Within ML-r2SCAN, Mg9InZn2 (P4/mmm) is found to have a plasmonic quality −ε1/ε2 at 633 nm of 2.30.
tetragonal LaTa₂Pd₃ (P4/mmm, No. 123) was studied in ML-r2SCAN, where its plasmonic quality −ε1/ε2 at 633 nm equals 0.30.
Within ML-r2SCAN, Ca2ZnCu3Sn5 (I-4) is found to have a plasmonic quality −ε1/ε2 at 633 nm of 0.21.
Ba2Pd2Cu (C2/m) was studied in ML-r2SCAN, where its plasmonic quality −ε1/ε2 at 633 nm equals 0.04.
Within ML-r2SCAN, Mo13W3 (Amm2) is found to have a plasmonic quality −ε1/ε2 at 633 nm of 0.00.
orthorhombic Mg₇In₃₅Sn₄Ge₁₄Rh (Amm2, No. 38) was studied in ML-r2SCAN, where its plasmonic quality −ε1/ε2 at 633 nm equals 0.49.
Within ML-r2SCAN, orthorhombic Ba₂Ga₃Ge (Fmmm, No. 69) is found to have a plasmonic quality −ε1/ε2 at 633 nm of 0.01.
monoclinic BaSr₃Mn₃Cu₉B₈ (C2/m, No. 12) was studied in ML-r2SCAN, where its plasmonic quality −ε1/ε2 at 633 nm equals 0.11.
rhombohedral TaGeC₂ (R3̄m, No. 166) was studied in ML-r2SCAN, where its plasmonic quality −ε1/ε2 at 633 nm equals 0.03.
tetragonal Y₂Al₅Ni₂Ru₂Rh₁₂ (P4/mmm, No. 123) was studied in ML-r2SCAN, where its plasmonic quality −ε1/ε2 at 633 nm equals 0.14.
Within ML-r2SCAN, Sr10Mg7Ga2Bi (R-3m) is found to have a plasmonic quality −ε1/ε2 at 633 nm of 0.37.
Within ML-r2SCAN, orthorhombic Co₃Ir (Imm2, No. 44) is found to have a plasmonic quality −ε1/ε2 at 633 nm of 0.20.
rhombohedral La₂Al₂Ir₅ (R3̄m, No. 166) was studied in ML-r2SCAN, where its plasmonic quality −ε1/ε2 at 633 nm equals 0.22.
orthorhombic ZnMgGa (Pmmm, No. 47) was studied in ML-r2SCAN, where its plasmonic quality −ε1/ε2 at 633 nm equals 0.47.
Y6V15Zn2Au14 (C2/m) was studied in ML-r2SCAN, where its plasmonic quality −ε1/ε2 at 633 nm equals 0.05.
orthorhombic Ca₂RhBa₅ (Pbam, No. 55) was studied in ML-r2SCAN, where its plasmonic quality −ε1/ε2 at 633 nm equals 0.55.